| formula | theory | remark | density [g/cm³] |
|---|---|---|---|
| amorphous Si78Li22 oxide | ML-r2SCAN+rVV10 | a learned potential made the glass | 2.3 |
| amorphous Si71Ca29 oxynitride with 54% N | ML-r2SCAN+rVV10 | a learned potential made the glass | 2.9 |
| non-crystalline 85.1ZrO$_2$·14.9Sc$_2$O$_3$ | ML-r2SCAN+rVV10 | a learned potential made the glass | 5.1 |
| amorphous Mg29S26Se45 | ML-r2SCAN+rVV10 | a learned potential made the glass | 3.5 |
| a-Fe$_{50}$Co$_9$Zr$_9$B$_{32}$ | ML-r²SCAN | a learned potential made the glass | 7.1 |
| amorphous Ta82Sc18 oxide | ML-r2SCAN+rVV10 | a learned potential made the glass | 7.2 |
| a-Ag$_{80}$Al$_{20}$ | ML-r2SCAN+rVV10 | a learned potential made the glass | 7.9 |
| non-crystalline Bi$_{0.52}$W$_{0.48}$O$_{1.698}$N$_{0.348}$ | ML-r2SCAN+rVV10 | a learned potential made the glass | 7.5 |
| non-crystalline Nb$_8$Te$_{85}$Se$_7$ | ML-r2SCAN+rVV10 | a learned potential made the glass | 5.6 |
| non-crystalline 71TiO$_2$·29BaO | ML-r2SCAN+rVV10 | a learned potential made the glass | 4.4 |
| non-crystalline As$_5$Sb$_{28}$Se$_{67}$ | ML-r2SCAN+rVV10 | a learned potential made the glass | 5.0 |
| amorphous Zr41La33Al26 oxide | ML-r2SCAN+rVV10 | a learned potential made the glass | 5.3 |
| amorphous Al45Hf34Zr21 oxynitride with 45% N | ML-r2SCAN+rVV10 | a learned potential made the glass | 6.3 |
| non-crystalline 70.1SiO$_2$·20.8La$_2$O$_3$·9.1B$_2$O$_3$ | ML-r2SCAN+rVV10 | a learned potential made the glass | 3.8 |
| amorphous Sr92N8 oxide | ML-r2SCAN+rVV10 | a learned potential made the glass | 4.5 |
| non-crystalline 55La$_2$O$_3$·45Ta$_2$O$_5$ | ML-r2SCAN+rVV10 | a learned potential made the glass | 7.2 |
| amorphous Si72Al15Zr13 oxynitride with 31% N | ML-r2SCAN+rVV10 | a learned potential made the glass | 3.1 |
| amorphous In53Cu20P16Si11 | ML-r²SCAN | a learned potential made the glass | 6.4 |
| amorphous Fe55Ta29Nb16 | ML-r²SCAN | a learned potential made the glass | 11.2 |
| amorphous Pb72Sn28 oxide | ML-r2SCAN+rVV10 | a learned potential made the glass | 7.7 |
| non-crystalline 57.7GeO$_2$·28.2Nb$_2$O$_5$·14.1TiO$_2$ | ML-r2SCAN+rVV10 | a learned potential made the glass | 3.9 |
| non-crystalline 60SiO$_2$·40TeO$_2$ | ML-r2SCAN+rVV10 | a learned potential made the glass | 3.7 |
| non-crystalline 59WO$_3$·30HfO$_2$·11SiO$_2$ | ML-r2SCAN+rVV10 | a learned potential made the glass | 5.8 |
| non-crystalline Co$_{10}$B$_{20}$P$_{70}$ | ML-r²SCAN | a learned potential made the glass | 3.9 |
| amorphous Al58Ca29W13 oxynitride with 44% N | ML-r2SCAN+rVV10 | a learned potential made the glass | 3.8 |
| amorphous Si67Pt33 oxide | ML-r2SCAN+rVV10 | a learned potential made the glass | 3.9 |
| non-crystalline 40.8In$_2$O$_3$·40.8SiO$_2$·12.7WO$_3$·5.6MgO | ML-r2SCAN+rVV10 | a learned potential made the glass | 5.5 |
| non-crystalline 77.3ZrO$_2$·22.7P$_2$O$_5$ | ML-r2SCAN+rVV10 | a learned potential made the glass | 4.2 |
| a-Fe$_{72}$B$_{13}$P$_{15}$ | ML-r²SCAN | a learned potential made the glass | 7.0 |
| non-crystalline Ga$_{40}$Zn$_{28}$Sb$_{17}$Te$_{15}$ | ML-r2SCAN+rVV10 | a learned potential made the glass | 5.7 |
| non-crystalline 69La$_2$O$_3$·31B$_2$O$_3$ | ML-r2SCAN+rVV10 | a learned potential made the glass | 5.5 |
| non-crystalline 62SiO$_2$·29.3ZnO·8.7P$_2$O$_5$ | ML-r2SCAN+rVV10 | a learned potential made the glass | 2.8 |